At the ML-HSE level, a (201)-oriented surface of monoclinic Na₅Li₃Fe₂F₁₄ (C2/c) (from the bulk band edges) shows a valence band maximum below the vacuum level of 8.33 eV. According to ML-r²SCAN, a Mg/GaSb(001) stack has a specific interface energy γi of 0.04 J/m2.